Neural-network predictions for possibly hypothetical materials (not first-principles results)

Ag2ZnSiSe4 (I-4), point defect H_i
functional: an ML model of the study of a defect (r2SCAN, against HSE06's band edges)
remark: further charges may be stable
defect formation energy at mid-gap under the most favorable growth conditions: 1.61 eV

1L-Bi2Te3 in contact with platinum (100)
functional: ML-r2SCAN+rVV10
Wad (unrelaxed): 2.55 J m-2

SrY2Zr6N9 (C2/m)
functional: ML-r²SCAN
resistivity ρ at 300 K: 27.4 μΩ·cm

PtAuGa2 (C2/m)
functional: ML-r²SCAN
shear modulus: 32.3 GPa

junction between K0.5Na0.5Ta0.75Nb0.25O3 and Y0.5Bi0.5ScO3 on a (001) BiScO3 substrate
functional: an ML model of a dielectric-dependent hybrid + spin-orbit coupling
remark: this method failed a lab check
Ec(Y0.5Bi0.5ScO3) - Ec(K0.5Na0.5Ta0.75Nb0.25O3): 1.39 eV

ZnOs2O6 (P42/mnm), interstitial O
functional: ML-HSE06
remark: further charges may be stable
(+1/0) defect level above the top of the valence band: 0.51 eV

SrS3 (P-421m), point defect F_S, in the growth that favours it most
functional: ML-r2SCAN with HSE06 band edges
remark: further charges may be stable
energy of defect formation with the Fermi level at the gap centre: 1.16 eV

Al0.25Ga0.75P/In0.1875Al0.8125P on AlP(110)
functional: ML-HSE06 + spin-orbit coupling
remark: this method failed a lab check
Ev(Al0.25Ga0.75P) - Ev(In0.1875Al0.8125P): 0.22 eV

Ag2Sc2TiSe6 (P21/c)
functional: ML-r²SCAN
electron effective mass m*: 1.31 m0

Ta4SnU3 (P63/mmc), (10-11) surface
functional: ML-PBEsol
vacuum work function: 3.73 eV

GaWNpO6 (P-31c), W–Np antisite pair, charge: 0
functional: ML-r2SCAN+U
energy required to interchange two atoms on nearby lattice sites: 2.84 eV

Sr4SbAsI2 (P2/m)
functional: ML-r2SCAN+rVV10
hole effective mass: 0.97 m0